These calculated values have been blurred a little, so none is exact

m-hafnium oxide, fluorine-yttrium pair (F_O–Y_Hf)
functional: approximate HSE06
remark: the host may rearrange around Y_Hf(+1)
pair binding energy (> 0 is attractive) for Fermi level at the host's own trapped hole's level: -0.1 eV